Estimates for ideal, clean interfaces

- Au(110) on a SrMoO4(101) substrate: ML-estimated r2SCAN+rVV10 (remark: this method failed a lab check: work of separation) W_sep 0.55 J/m²